compound	space group	system	theory	remark	result
Cs₂Rb₂Mg₂₄MnTe₂₇	P1̄	-	ML-G0W0 with spin-orbit coupling	-	estimated energy band gap 3.20 eV
CuAuCl4	C2/c	Ni on Au's site	ML-hybrid DFT (HSE06)	further charges may be stable	transition level ε(−1/0) measured from the VBM 0.91 eV
PuFeNi₁₀	P6/mmm	(101̄3) face	ML-DFT (r2SCAN)	-	ΔE_H* (r2SCAN) -0.84 eV
InMn₆Al₂	Fmmm	(010) face	ML-r2SCAN+rVV10	-	work function Φ 4.34 eV
Ca₃Al₂N₄	Pnnm	-	ML-hybrid DFT (HSE06)	-	estimated energy band gap 3.30 eV
Y3Rh4As4	Immm	-	ML-DFT (r2SCAN)	-	formation energy from the elements -1.13 eV per atom
InAs covered by La₀.₆Mg₀.₄O₁.₃	-	-	ML-r2SCAN with hybrid band edges	a learned potential made the glass; this method failed a lab check	conduction-band edge of La₀.₆Mg₀.₄O₁.₃ above that of InAs 3.28 eV
TmSrIn	P6̄2m	-	ML-DFT (r2SCAN)	-	electron-phonon resistivity at 300 K 72 uOhm cm
ZnBe3Se4	P-43m	-	ML-DFT (r2SCAN)	-	electron effective mass 0.38 mₑ
Zr	P6/mmm	dilute Ir solute	ML-DFT (r2SCAN)	-	solution energy referenced to the solute's elemental chemical potential -0.76 eV
Mo	Im-3m	dilute Sr solute	ML-DFT (r2SCAN)	-	solution energy referenced to the solute's elemental chemical potential 4.84 eV
K₃VO₃S	P2₁/m	Si on the vanadium site, in the growth that favours it most	ML-r2SCAN with HSE06 band edges	further charges may be stable	defect formation energy E^f for a mid-gap Fermi level 0.68 eV
high-temperature BaSiO₃	-	Rh on the Si site	an ML model of the study of a defect (r2SCAN, against HSE06's band edges)	further charges may be stable	E_form (mid-gap Fermi level, growth conditions favoring the defect) 2.28 eV
interface between W₃Au and SiO₂	-	-	ML-DFT (r2SCAN)	a learned potential made the glass; this method failed a lab check	gate electrode EWF 4.35 eV
TlAgMgHgS4	I-4	-	ML-r2SCANh	-	static dielectric constant ε_0 12.3
La2FeScO6	P21/c	-	ML-r2SCAN+U and HSE06	-	static dielectric constant ε_0 30.2
Ca₂₄Hf₃NbO₃₂	P4/mmm	-	ML-DFT (r2SCAN)	-	estimated energy band gap 0.60 eV
CeAsO₄	P6₂22	-	ML-r2SCAN+rVV10	-	shear modulus 36.7 GPa
Pt (111) (Fm3̄m) on TiGa₃ (001) (I4/mmm), fit 2	-	-	ML-r2SCAN+rVV10	this method failed a lab check	work of separation per unit area 4.90 J m-2
AuHfO₄	Cmmm	-	ML-r2SCANh	-	static dielectric constant ε_0 19.4
CuSe2 on GaN(10-10)	-	-	ML-r2SCAN with HSE06 band edges	this method failed a lab check	n-type Schottky barrier 1.33 eV
Mg₂GeO₄ (111) (Fd3̄m) on BeS (110) (F4̄3m)	-	-	ML-r2SCAN+rVV10	this method failed a lab check	work of separation per unit area 1.66 J m-2
PbTbCuSe₃	Pnma	-	ML-DFT (r2SCAN)	without LO-TO splitting	highest phonon wavenumber at q = 0 (without LO–TO splitting) 194 cm⁻¹
LiLaPd₆As	P4/nmm	-	ML-DFT (r2SCAN)	-	shear modulus 39.4 GPa